Estimated by a model fitted to DFT

- PbFCl-type LaSF(101) on orthorhombic Sb2Se3(101): ML-estimated r2SCAN+rVV10 ideal work of separation (W_sep) 0.87 J/m^2
- cubic TmAu(100) on fcc Cu(100): ML-estimated r2SCAN+rVV10 ideal work of separation (W_sep) 3.06 J/m^2
- B2 TmTl(110) on cubic SiC2N4(110): ML-estimated r2SCAN+rVV10 (remark: this method failed a lab check: work of separation) ideal work of separation (W_sep) 1.29 J/m^2
- monoclinic Ta6S(001) on cubic Sc3InN(110): ML-estimated r2SCAN+rVV10 ideal work of separation (W_sep) 3.29 J/m^2
- cubic LaCd(111) on orthorhombic K2PtS2(001): ML-estimated r2SCAN+rVV10 (remark: this method failed a lab check: work of separation) ideal work of separation (W_sep) 0.89 J/m^2
- tetragonal Hf2Ge(101) on P-AuBr(001): ML-estimated r2SCAN+rVV10 (remark: this method failed a lab check: work of separation) ideal work of separation (W_sep) 1.31 J/m^2
- trigonal Ti2O(10-10) on B1 CdO(100): ML-estimated r2SCAN+rVV10 (remark: this method failed a lab check: work of separation) ideal work of separation (W_sep) 4.22 J/m^2
- trigonal Ta2C(10-10) on orthorhombic AlGaN2(110) [wurtzite (10-10)]: ML-estimated r2SCAN+rVV10 (remark: this method failed a lab check: work of separation) ideal work of separation (W_sep) 4.49 J/m^2
- interface between Pt(111) and TiAl-terminated Ti3AlN(001): ML-estimated r2SCAN+rVV10 (remark: this method has passed no lab check, and failed one on pairs that react) separation work 4.99 J/m^2
- trigonal Mg3Nb6O11(11-20) on cubic pyrochlore Ca2Ta2O7(110): ML-estimated r2SCAN+rVV10 ideal work of separation (W_sep) 1.81 J/m^2
- cubic Nb3Pt(100) on orthorhombic YGe(010): ML-estimated r2SCAN+rVV10 ideal work of separation (W_sep) 3.32 J/m^2
- body-centered cubic V(100) on orthorhombic Ag3Sn(100): ML-estimated r2SCAN+rVV10 ideal work of separation (W_sep) 2.92 J/m^2
- Cu(001) on Mo2B(101) (CuAl2 structure): ML-estimated r2SCAN+rVV10 (remark: this method has passed no lab check, and failed one on pairs that react) separation work 3.73 J/m^2
- Pa-3 SrN2O6(110) on Pnma LaCrO3(100): ML-estimated r2SCAN+rVV10 ideal work of separation (W_sep) 0.89 J/m^2
- tetragonal Si3Ge(112) [diamond structure (110)] on cubic TbNiSb(110): ML-estimated r2SCAN+rVV10 ideal work of separation (W_sep) 2.09 J/m^2
- interface between Rh(001) and Hf-terminated HfB2(0001): ML-estimated r2SCAN+rVV10 (remark: this method has passed no lab check, and failed one on pairs that react) separation work 6.61 J/m^2
- interface between Os(0001) and YB-terminated YB2(11−21): ML-estimated r2SCAN+rVV10 (remark: this method has passed no lab check, and failed one on pairs that react) separation work 4.66 J/m^2
- hexagonal Co(0001) on tetragonal Hf2Si(101): ML-estimated r2SCAN+rVV10 ideal work of separation (W_sep) 3.77 J/m^2
- P63/mcm Y5Ge3(10-10) on Im-3m Fe(110): ML-estimated r2SCAN+rVV10 ideal work of separation (W_sep) 3.33 J/m^2
- L12 Ni3Si(111) on cubic SrMg(100): ML-estimated r2SCAN+rVV10 ideal work of separation (W_sep) 2.38 J/m^2
- cubic LaPd3(111) on hexagonal TaB2(0001): ML-estimated r2SCAN+rVV10 ideal work of separation (W_sep) 3.71 J/m^2
- body-centered cubic Ta(111) on cubic Mo3Ge(111): ML-estimated r2SCAN+rVV10 ideal work of separation (W_sep) 5.19 J/m^2
- Pm-3m YMg(100) on P-6m2 NbN(10-11): ML-estimated r2SCAN+rVV10 ideal work of separation (W_sep) 3.3 J/m^2
- Pm-3m TiTc(110) on P63mc BeO(11-20): ML-estimated r2SCAN+rVV10 (remark: this method failed a lab check: work of separation) ideal work of separation (W_sep) 1.22 J/m^2